compound  symmetry  system  method  E_surf [J/m^2]
TlGeCl3  Pc  (010) surface  ML-r2SCAN+rVV10  0.20
tantalum cobalt boride Ta3CoB5  Amm2  (011) surface  ML-r2SCAN  3.15
hafnium titanium vanadium oxide Hf2Ti2V2O13  Cmm2  (110) surface  ML-r2SCAN  0.78
tantalum vanadium boride TaV2B6  P-3m1  (01-12) surface  ML-r2SCAN  2.74